Estimated by a model fitted to DFT

{"compound": "Pt3Si(11-1) [C2/m]/Ca2SnO4(010) [Pbam]", "method": "ML-estimated r2SCAN+rVV10", "remark": "this method failed a lab check: work of separation", "work of separation [J/m²]": 2.11}
{"compound": "YSi2(101) [I4_1/amd]/Sm(0001) [P6_3/mmc]", "method": "ML-estimated r2SCAN+rVV10", "work of separation [J/m²]": 2.48}